* NbMo$_2$Se$_2$S$_4$(11$\bar{2}$0) surface in R3m: an ML model of the study of adsorption in HSE06 (starting from r²SCAN's structures) ΔE_N* (HSE06) -0.13 eV
* ZrCr2S in R32, (01-15) surface: ML-RPBE H adsorption energy (RPBE) -0.87 eV
* Cu$_{12}$In$_6$TaTe$_{12}$(0 1 0) surface in P$\bar{1}$: ML-RPBE C adsorption energy (RPBE) 4.06 eV
* Pd2HfAl in Fm-3m, (110) surface: ML-RPBE N adsorption energy (RPBE) -1.65 eV